formula; symmetry; case; method; IP [eV]
trigonal Zn₂NaRbP₂; No. 164; (101̄0) facet, from the bulk band edges; ML-hybrid DFT (HSE06); 3.11
PtTi2O6; P21/c; (100) surface, from the bulk band edges; ML-DFT (r2SCAN); 7.25
orthorhombic HgMg₄Ba₂Te₆Se; No. 36; (100) facet, from the bulk band edges; ML-hybrid DFT (HSE06); 5.56
rhombohedral ordered Ge₀.₉Si₀.₁; No. 160; (0001) facet, from the bulk band edges; ML-DFT (r2SCAN); 4.72
triclinic C₆H₄AgN₅; No. 2; (11̄0) facet, from the bulk band edges; ML-r2SCAN+rVV10; 5.83
orthorhombic FeNp₃GdK₇O₁₅; No. 58; (111̄) facet, from the bulk band edges; ML-r2SCAN+U; 3.93
tetragonal ZnZrP₂O₈; No. 119; (100) facet, from the bulk band edges; ML-DFT (r2SCAN); 8.34
triclinic Mo₂RuS₄; No. 2; (100) facet, from the bulk band edges; ML-DFT (r2SCAN); 5.38
Fr2SnI6; Fm-3m; (331) surface, from the bulk band edges; ML-r2SCAN+rVV10; 6.02
CsAg2VSe3S; P1; (2-12) surface, from the bulk band edges; ML-hybrid DFT (HSE06); 5.30
SrFeV2O7; P6322; (20-21) surface, from the bulk band edges; ML-r2SCAN+U; 5.74
monoclinic Sb₆H₆Cl₂FeN₂S₂; No. 15; (100) facet, from the bulk band edges; ML-r2SCAN+rVV10; 4.03